glassy As–Te (36 at.% As and 64 at.% Te) by ML-r2SCAN+D3 (remark: a learned potential made the glass) → ΔEf 0.12 eV per atom
glassy Si–As–Te–Se (4 at.% Si, 23 at.% As, 55 at.% Te and 18 at.% Se) by ML-r2SCAN+D3 (remark: a learned potential made the glass) → ΔEf 0.06 eV per atom
glassy Ge–Si–Se–S (14 at.% Ge, 37 at.% Si, 29 at.% Se and 20 at.% S) by ML-r2SCAN+D3 (remark: a learned potential made the glass) → ΔEf -0.27 eV per atom
glassy Mg-Si-O-N (cation ratio Mg:Si = 54:46, N/(N+O) = 0.33) by ML-r²SCAN (remark: a learned potential made the glass) → ΔEf -2.27 eV per atom
glassy Ge-Sn-Y-O-N (cation ratio Ge:Sn:Y = 58:24:18, N/(N+O) = 0.28) by ML-r²SCAN (remark: a learned potential made the glass) → ΔEf -1.85 eV per atom
glassy Al-Ge-O-N (cation ratio Al:Ge = 52:48, N/(N+O) = 0.11) by ML-r²SCAN (remark: a learned potential made the glass) → ΔEf -2.41 eV per atom
glassy AlLaSiTaOx (Al:La:Si:Ta = 61:22:9:8) by ML-r²SCAN (remark: a learned potential made the glass) → ΔEf -3.26 eV per atom
glassy SiTiScOx (Si:Ti:Sc = 59:33:8) by ML-r²SCAN (remark: a learned potential made the glass) → ΔEf -3.00 eV per atom
glassy Ge–S–O (27 at.% Ge, 14 at.% S and 59 at.% O) by ML-r2SCAN+D3 (remark: a learned potential made the glass) → ΔEf -1.79 eV per atom
glassy Si-Ta-Sc-O-N (cation ratio Si:Ta:Sc = 83:10:7, N/(N+O) = 0.18) by ML-r²SCAN (remark: a learned potential made the glass) → ΔEf -2.55 eV per atom
glassy Si-Ti-O-N (cation ratio Si:Ti = 76:24, N/(N+O) = 0.21) by ML-r²SCAN (remark: a learned potential made the glass) → ΔEf -2.48 eV per atom
glassy SiScTaOx (Si:Sc:Ta = 69:24:7) by ML-r²SCAN (remark: a learned potential made the glass) → ΔEf -3.07 eV per atom
glassy Ga–Se–S (25 at.% Ga, 45 at.% Se and 30 at.% S) by ML-r2SCAN+D3 (remark: a learned potential made the glass) → ΔEf -0.31 eV per atom
glassy Ge–Si–Te–Se (36 at.% Ge, 14 at.% Si, 33 at.% Te and 17 at.% Se) by ML-r2SCAN+D3 (remark: a learned potential made the glass) → ΔEf 0.00 eV per atom
glassy Ge–Se (42 at.% Ge and 58 at.% Se) by ML-r2SCAN+D3 (remark: a learned potential made the glass) → ΔEf -0.17 eV per atom
glassy Ga–S (22 at.% Ga and 78 at.% S) by ML-r2SCAN+D3 (remark: a learned potential made the glass) → ΔEf -0.25 eV per atom